Surrogate-model predictions

{"formula": "P42/mnm Bi2MgO6(100) on R-3c AlF3(01-12)", "xc": "estimated r²SCAN+rVV10", "work of interfacial separation [J/m2]": 1.7}
{"formula": "face-centered cubic Pt (111)/trigonal SnSe2 (0001) junction", "xc": "estimated r²SCAN+rVV10", "remark": "this method failed a lab check: work of separation", "work of interfacial separation [J/m2]": 1.6}
{"formula": "P21/m TaS3(10-2) on Immm Li2PdO2(011)", "xc": "estimated r²SCAN+rVV10", "remark": "this method failed a lab check: work of separation", "work of interfacial separation [J/m2]": 0.3}
{"formula": "TaN (11-20) (P-62m)/cubic YSe (100) junction", "xc": "estimated r²SCAN+rVV10", "work of interfacial separation [J/m2]": 2.6}
{"formula": "R-3c Al2O3(0001) on R-3m Bi2Te2S(0001)", "xc": "estimated r²SCAN+rVV10", "work of interfacial separation [J/m2]": 0.4}
{"formula": "tetragonal NbAs (001)/inverse perovskite Ti3InN (111) junction", "xc": "estimated r²SCAN+rVV10", "work of interfacial separation [J/m2]": 3.8}
{"formula": "4H SiC (11-20)/monoclinic Ta2O5 (100) junction", "xc": "estimated r²SCAN+rVV10", "work of interfacial separation [J/m2]": 2.3}
{"formula": "tetragonal SrS2 (112)/rhombohedral MoS2 (0001) junction", "xc": "estimated r²SCAN+rVV10", "work of interfacial separation [J/m2]": 0.4}